Estimates for ideal, clean interfaces

According to estimated r²SCAN+rVV10, a Ta3AlC2(0001) [P6_3/mmc]/bismuth metasilicate (110) [Cmc2_1] stack (remark: this method failed a lab check: work of separation) has a work of interfacial separation of 2.6 J/m². According to estimated r²SCAN+rVV10, a boron(01-12) [R-3m]/indium niobate (010) [P2/c] stack has a work of interfacial separation of 3.3 J/m². At the estimated r²SCAN+rVV10 level, a HoRh(110) [Pm-3m]/nickel monoboride (010) [Cmcm] stack shows a work of interfacial separation of 3 J/m². According to estimated r²SCAN+rVV10, a rhodium monotelluride (10-10) [P6_3/mmc]/Co2MnSi(110) [Fm-3m] stack has a work of interfacial separation of 2.4 J/m². At the estimated r²SCAN+rVV10 level, a tungsten(100) [Pm-3n]/RbHoSe2(0001) [R-3m] stack (remark: this method failed a lab check: work of separation) shows a work of interfacial separation of 0.4 J/m². According to estimated r²SCAN+rVV10, a dihafnium silicide (101) [I4/mcm]/hafnium diboride (0001) [P6/mmm] stack has a work of interfacial separation of 4.6 J/m². According to estimated r²SCAN+rVV10, a sodium(110) [Im-3m]/RuIn3(101) [P4_2/mnm] stack (remark: this method failed a lab check: work of separation) has a work of interfacial separation of 1.3 J/m². At the estimated r²SCAN+rVV10 level, P212121 GeF2(101) on Pnma YCrO3(110) shows a work of interfacial separation of 1.2 J/m². At the estimated r²SCAN+rVV10 level, Ia-3 Dy2O3(110) on P42/nmc ZrO2(001) shows a work of interfacial separation of 1.6 J/m². According to estimated r²SCAN+rVV10, a copper diselenide (010) [Pnnm]/Zr3GeO8(101) [I-42m] stack (remark: this method failed a lab check: work of separation) has a work of interfacial separation of 0.6 J/m². At the estimated r²SCAN+rVV10 level, a zinc selenide (100) [F-43m]/magnesium oxide (100) [Fm-3m] stack shows a work of interfacial separation of 0.7 J/m². At the estimated r²SCAN+rVV10 level, a trinickel silicide (110) [Pm-3m]/SrZnF4(101) [I4_1/a] stack (remark: this method failed a lab check: work of separation) shows a work of interfacial separation of 1.3 J/m². At the estimated r²SCAN+rVV10 level, a zirconium disilicide (010) [Cmcm]/YbHg(110) [Pm-3m] stack shows a work of interfacial separation of 2.4 J/m². At the estimated r²SCAN+rVV10 level, Zn(0001) on HfSiO4(101) (zircon structure) (remark: this method failed a lab check: a work of adhesion's change between two substrates) shows a work of separation (WoS) of 0.9 J/m². At the estimated r²SCAN+rVV10 level, an Ir2Si(001) [Pnma]/IrGe4(0001) [P3_121] stack shows a work of interfacial separation of 3.3 J/m². At the estimated r²SCAN+rVV10 level, P63/mmc Co(0001) on I41/amd MoB(001) shows a work of interfacial separation of 5.4 J/m². According to estimated r²SCAN+rVV10, a neodymium oxyselenide (01-11) [P-3m1]/silicon(100) [Fd-3m] stack has a work of interfacial separation of 1.2 J/m². At the estimated r²SCAN+rVV10 level, a rhodium(100) [Fm-3m]/copper(111) [Fm-3m] stack shows a work of interfacial separation of 4.1 J/m². At the estimated r²SCAN+rVV10 level, a film of molybdenum(110) on lanthanum phosphate (001) (remark: this method failed a lab check: a work of adhesion's change between two substrates) shows a work of separation (WoS) of 1.1 J/m². According to estimated r²SCAN+rVV10, a ZrNi3(10-11) [P6_3/mmc]/bismuth(01-12) [R-3m] stack has a work of interfacial separation of 2.7 J/m². According to estimated r²SCAN+rVV10, a film of thallium(0001) on diamond-type carbon(110) (remark: this method failed its lab check) has a work of separation (WoS) of 1.6 J/m². According to estimated r²SCAN+rVV10, a manganese antimonide (10-10) [P6_3/mmc]/lithium bromide (100) [Fm-3m] stack (remark: this method failed a lab check: work of separation) has a work of interfacial separation of 0.2 J/m². According to estimated r²SCAN+rVV10, Im-3m Ta(110) on R-3m PdCoO2(01-15) has a work of interfacial separation of 4.7 J/m². According to estimated r²SCAN+rVV10, a NbPd3(112) [I4/mmm]/titanium hydride (101) [I4/mmm] stack has a work of interfacial separation of 2.9 J/m². According to estimated r²SCAN+rVV10, a NdCd(110) [Pm-3m]/gold(111) [Fm-3m] stack has a work of interfacial separation of 2.8 J/m². According to estimated r²SCAN+rVV10, a cobalt monosilicide (110) [P2_13]/TmTl(110) [Pm-3m] stack has a work of interfacial separation of 2.6 J/m². At the estimated r²SCAN+rVV10 level, an AlGaN2(010) [Pmc2_1] [wurtzite (10-10)]/HgCdO2(100) [C2/m] stack shows a work of interfacial separation of 1 J/m². At the estimated r²SCAN+rVV10 level, a Mg3NF3(100) [Pm-3m]/Sr2In2O5(100) [Ima2] stack shows a work of interfacial separation of 1.4 J/m². According to estimated r²SCAN+rVV10, a palladium monosilicide (111) [Pnma]/HoAuSn(110) [F-43m] stack (remark: this method failed a lab check: work of separation) has a work of interfacial separation of 2.3 J/m². At the estimated r²SCAN+rVV10 level, a film of nickel(111) on Ti-ended pentatitanium trisilicide (0001) (remark: this method has passed no lab check, and failed one on pairs that react) shows a work of separation (WoS) of 3.8 J/m². At the estimated r²SCAN+rVV10 level, Cmc21 BaZnF4(010) on Pnma GaO2H(100) shows a work of interfacial separation of 0.5 J/m². At the estimated r²SCAN+rVV10 level, a zirconium trisulfide (001) [P2_1/m]/chromia(01-12) [R-3c] stack shows a work of interfacial separation of 0.4 J/m².